Approximate values from a learned model for possibly hypothetical materials (not simulated directly)

| Compound | Space group | System | Functional | Remark | Result |
|---|---|---|---|---|---|
| In$_{x}$Ga$_{1-x}$P (x = 0.375)–In$_{0.125}$Al$_{0.875}$As$_{0.375}$P$_{0.625}$ heterointerface, strained to GaAs (001) | - | - | ML-HSE06+SOC | this method failed a lab check | hole barrier from the first layer into the second 0.26 eV |
| Ag(111) on a corundum-type Ga$_{2}$O$_{3}$(01−12) substrate | - | - | ML-r²SCAN+rVV10 with HSE06 band edges | - | electron barrier 1.36 eV |
| HgIn$_{4}$P$_{4}$Se | P6$_{3}$cm, no. 185 | - | ML-DD-r²SCANH with spin-orbit coupling | - | estimated band gap 1.10 eV |
| CaAlF$_{5}$ | C2/c, no. 15 | oxygen substitutional on fluorine (OF) | ML-HSE06 | further charges may be stable | transition level above valence band (0/-1) 4.04 eV |
| R-3m CuAlO2(01-12) on Fd-3m Si(100) | - | - | ML-r²SCAN+rVV10 with HSE06 band edges | - | valence offset (film less substrate) -1.54 eV |
| AlSb(001) covered by Cu | - | - | ML-r2SCAN | - | interface energy 0.92 J/m² |
| Th4P8Pd3N2O23 | P21/c | - | ML-r2SCAN | - | electronic permittivity 3.81 |
| YAlO$_{2}$Te | Fmm2, no. 42 | - | ML-r2SCAN | - | static dielectric constant 16.3 |